However they are worded, all statements below give machine-learned estimates of the named method's results, not calculations or measurements. Some random noise has been added.

ML-HSE06 | C substituting for Sn paired with Cl on the O sublattice at nearest-neighbour distance in litharge-type SnO | binding energy (drop in energy from two distant neutral defects to one neutral pair) | about 1.41 eV
Modelling Ag(001) on Ta-ended 211 MAX-type Ta2AlC(0001) with 1.3e15 C atoms per square centimetre between them (remark: not checked against measurements) with ML-r2SCAN, one finds that the separation energy per unit area (after relaxation, impurity kept on the side that minimizes the energy) is about 1.30 J/m2.
Here the pair binding strength (energy by which the neutral pair lies below its separate neutral constituents) for Pt occupying one Ge site adjacent to the Na_i defect in Ge (Fd-3m) is given by ML-HSE06 as about 1.30 eV.
The segregation energy (minimum dopant energy over interface sites minus its energy within the semiconductor) that ML-r2SCAN assigns to Mg substituting for Ge at the interface that Ge(001) forms with Hf2Cu (remark: an idealized interface) is about -2.0 eV.
The segregation energy per dopant atom that ML-r2SCAN assigns to the amorphous Si0.9Ge0.1O2/Si(001) interface with substitutional Ga (remark: an idealized interface; a learned potential made the glass) is -0.29 eV.
With the ML-r2SCAN functional, the bulk-to-interface transfer energy (dopant energy at the best interface site minus that in the semiconductor) for an interface between Ni3Ge and Ge(001) containing a substitutional Al atom (remark: an idealized interface) works out to about -1.0 eV.
The best-site segregation energy obtained with ML-r2SCAN for interstitial Hf at the Si(111) face beneath a layer of PdCu3 (remark: an idealized interface) is -2.8 eV.
Turning to Sb substituting for Si with one Cu atom in an interstitial position as its nearest neighbour in SiGe, ordered as zinc blende (the real alloy is random), the ML-HSE06 neutral binding energy (referenced to the two isolated neutral defects, positive if pairing is favoured) amounts to 0.13 eV.
For a system consisting of the ZnV cluster in silicon with interstitial Fe attached, the ML-HSE06 incremental binding energy (separate cluster and interstitial minus the combined complex, all neutral) is about 2.9 eV.
